Surrogate-model predictions

{"compound": "beta-Si3N4", "system": "Sn on Si's site next to a vacancy of Si", "method": "ML-predicted HSE06", "binding energy associated with Sn_Si(0) + v_Si(-1) → Sn_Si–v_Si(-1) [eV]": 0.82}
{"compound": "monoclinic ZrO2", "space_group": "P21/c", "system": "Mg_Zr substitutional defect in the first coordination shell of Te substituting for O", "method": "surrogate HSE06", "binding energy at E_F = the conduction band's bottom [eV]": 0.94}
{"compound": "β-Ga2O3", "space_group": "C2/m", "system": "Hf on the Ga sublattice as a nearest neighbour of Mn at an interstitial site", "method": "ML-HSE06", "pair binding energy (Hf_Ga(+1) + Mn_i(+2) → Hf_Ga–Mn_i(+3)) [eV]": -0.89}
{"compound": "4H-SiC", "system": "complex of a single Sc atom replacing Si and the As-on-C substitution at nearest-neighbour separation", "method": "surrogate HSE06", "binding energy evaluated at mid-gap [eV]": 0.57}
{"compound": "zincite (ZnO)", "system": "substitutional N on the O site directly beside the Ni interstitial", "method": "surrogate HSE06", "binding energy (attraction positive) for N_O(0) + Ni_i(+2) → N_O–Ni_i(+2) [eV]": 0.49}
{"compound": "monoclinic HfO2", "system": "Ca substituting for Hf next to interstitial N", "method": "ML-estimated HSE06", "binding energy of the -5 complex [eV]": -0.92}
{"compound": "bulk 2H-MoS2", "system": "complex of substitutional lanthanum on the molybdenum sublattice and a molybdenum vacancy", "method": "ML-estimated HSE06", "binding energy with the Fermi level at the conduction band's bottom [eV]": 0.76}
{"compound": "2H-WSe2", "space_group": "P63/mmc", "system": "nearest-neighbour configuration of a single C atom replacing W and Ga occupying one W site", "method": "ML-HSE06", "binding energy (positive if they attract) (C_W(0) + Ga_W(-1) → C_W–Ga_W(-1)) [eV]": 0.43}
{"compound": "ZB InP", "system": "Ga replacing a P atom paired with a Ti atom occupying an In site", "method": "estimated HSE06", "binding energy of the pair in charge state +2 [eV]": 0.13}
{"compound": "bulk 2H-WS2", "system": "Cl_i defect next to the Fe interstitial", "method": "ML-predicted HSE06", "binding energy (positive if they attract) (between neutral defects) [eV]": 0.83}
{"compound": "alpha-quartz SiO2", "space_group": "P3221", "system": "P_O-Na_i pair", "method": "ML-predicted HSE06", "pair binding energy (P_O(+1) + Na_i(+1) → P_O–Na_i(+2)) [eV]": -0.99}
{"compound": "wurtzite GaN", "system": "magnesium replacing a gallium atom next to interstitial oxygen", "method": "ML-predicted HSE06", "pair binding energy at total charge -1 [eV]": 0.42}